hexagonal Pt2SbBi(11-20) in P-6m2 / ML-DFT (r2SCAN) / work function 4.56 eV